Surrogate-model predictions

1. monoclinic HfO2, Ba on Hf's site next to interstitial Mn: surrogate HSE06 binding energy associated with Ba_Hf(0) + Mn_i(+4) → Ba_Hf–Mn_i(+4) 0.62 eV